Machine-learning estimates, not calculations

compound, functional, work of separation [J/m²]
Cmcm HfGe2(021) on P63/mmc VP(10-10), surrogate r²SCAN+rVV10, 1.85
orthorhombic BiTi₈O₇(010) grown on cubic BaNbO₃(100), surrogate r²SCAN+rVV10, 1.41
hexagonal Hf(101̄1) grown on orthorhombic Ti₃B₄(001), surrogate r²SCAN+rVV10, 3.21
P63/mmc VP(10-10) on I4/mcm Ta2Ni(101), surrogate r²SCAN+rVV10, 4.2